# Approximate values from a learned model for real and hypothetical materials

ML-r2SCAN+rVV10 with HSE06 band edges run on BaNiF6(11-20)/cubic CdSe(110) heterointerface finished: valence-band offset (BaNiF6 minus CdSe) = -3.39 eV
ML-r2SCAN+rVV10 with HSE06 band edges run on MgO2H2(0001)/GaAs(100) heterointerface finished: valence-band offset (MgO2H2 minus GaAs) = -3.75 eV